Estimates, from a fitted model

For each compound: ML-estimated band gap [eV]; ML-estimated electronic dielectric constant; ML-estimated Debye θ [K]; ML-estimated atomic volume Ω [Å³ per atom]
Cr4Pb2O9F2: 1.34 5.8 346 12.12
CoAg3C6S6: 2.23 5.7 223 18.02
Li0.8Ag0.2AlSe2: 3.32 4.82 254 23.0
ZrGe0.95Si0.05Te4: 0.53 13.2 183 29.2
CsGdMg0.15Zn0.85S3 (Cmcm): 3.69 4.75 220 27.0
Zn2Si0.75Ge0.25O4: 5.16 2.86 428 12.52
ZnCd0.06Hg2.94Se2Cl4: 2.25 4.51 140 26.9
ordered Cs0.5Rb0.5ZrSe4: 1.69 6.3 171 30.5
Ni3Sb2S7: 0.73 11.3 290 18.52
Rb2Mn2AlC6N7: 3.68 2.88 281 17.62
copper lithium bismuth selenide Cu0.12Li0.03Bi2Se3: 0.63 18.4 162 28.1
La4GaSbS9: 2.27 6.6 270 24.1
calcium bismuth sulfide CaBi2S4: 1.21 9.8 216 25.2
Er2(WO4)3: 3.91 3.81 298 14.29
Ge0.84Sn0.16Sb4Te7: 0.38 47.5 172 31.2
La0.3Li0.7CdP: 0.97 11.1 320 20.6
Nd3WI3O6: 2.69 4.88 239 19.93
Ba2.82Sr0.18LaPS6: 2.92 5.2 232 27.2
CsGa2AgTe4: 1.16 6.8 147 34.2
magnesium gallium telluride MgGa2Te4: 1.80 7.7 194 31.2
Sn2AlAsO8: 4.16 3.57 580 10.96
gallium tin calcium selenide Ga2SnCaSe6: 2.05 6.5 208 26.5
BaSe0.25Te0.75: 3.13 5.2 177 40.4
rubidium sodium oxide RbNaO: 3.07 2.95 264 18.82